Estimates, from a fitted model

Table. ML-estimated room-temperature thermal conductivity [W/(m K)].
rhombohedral Ga<sub>0.95</sub>V<sub>0.05</sub>AlF<sub>6</sub> (R-3) | 6.0
Zn<sub>0.85</sub>Be<sub>0.15</sub>Se | 4.66
trigonal Sn<sub>0.06</sub>Si<sub>2.94</sub>N<sub>4</sub> (P31c) | 32.8
Li<sub>0.23</sub>Gd<sub>0.77</sub> | 7.9
Na<sub>8</sub>Er<sub>3</sub>AlS<sub>10</sub> | 1.26
Y<sub>2</sub>Ag<sub>2</sub>Pb<sub>3</sub>S<sub>7</sub> | 0.70
InSiS<sub>3</sub> | 1.61
Rb<sub>2</sub>Er<sub>2</sub>Bi<sub>2</sub>Se<sub>3</sub>S<sub>4</sub> | 0.76
NiBiSO | 4.02
TlBiSe3 | 0.50
Cu<sub>0.01</sub>Cr<sub>0.99</sub>SiTe<sub>3</sub> | 1.13
CaEr<sub>3</sub>Ta<sub>3</sub>CO<sub>15</sub> | 1.50
Y3AsS2 | 25.5
EuBi<sub>2</sub>O<sub>4</sub> | 1.56
Cs<sub>4</sub>CaH<sub>6</sub> | 1.26
MnYb<sub>2</sub>Se<sub>4</sub> | 1.80
LaHo<sub>3</sub>Al<sub>2</sub>Cl<sub>4</sub>O<sub>7</sub> | 2.45
LaTlTe2 | 0.93
LaLu<sub>2</sub>BO<sub>6</sub> | 2.64
Zn<sub>2</sub>Mo<sub>3</sub>Rh<sub>2</sub>O<sub>14</sub> | 2.41
BaTiTe<sub>3</sub> | 0.53
Cd<sub>0.05</sub>Zn<sub>0.95</sub>Te | 6.4
BeAl<sub>1.99</sub>Cr<sub>0.01</sub>O<sub>4</sub> | 31.2
Nd<sub>2</sub>Ge<sub>2</sub>O<sub>7</sub> (neodymium pyrogermanate) | 2.21